Estimates for ideal, clean interfaces

- R-3m B13C2(01-12) on P63/mcm Hf5Si3(10-10): ML-estimated r²SCAN+rVV10 interface separation energy 4.81 J m⁻²
- A15 W (100)/cubic SrSe (100): ML-estimated r²SCAN+rVV10 (remark: this method failed a lab check: work of separation) interface separation energy 1.28 J m⁻²
- tetragonal Hf5Te4 (110)/orthorhombic YSi (010): ML-estimated r²SCAN+rVV10 interface separation energy 1.19 J m⁻²
- hexagonal Mg (0001)/hexagonal WB2 (0001): ML-estimated r²SCAN+rVV10 interface separation energy 3.51 J m⁻²
- CuAu (101) deposited on SrVO3 (110) (cubic perovskite type): ML-estimated r²SCAN+rVV10 (remark: this method has passed no lab check, and failed one on pairs that react) work of interfacial separation per unit area 0.87 J m⁻²
- Ga (010) deposited on Ti-ended Ti2GaC (0001) (211 MAX type): ML-estimated r²SCAN+rVV10 (remark: this method has passed no lab check, and failed one on pairs that react) work of interfacial separation per unit area 3.82 J m⁻²
- R-3m Bi(0001) on P-3m1 La2O2S(0001): ML-estimated r²SCAN+rVV10 (remark: this method failed a lab check: work of separation) interface separation energy 0.36 J m⁻²
- tetragonal Hf3Si2 (100)/hexagonal YSi2 (10-11): ML-estimated r²SCAN+rVV10 interface separation energy 2.72 J m⁻²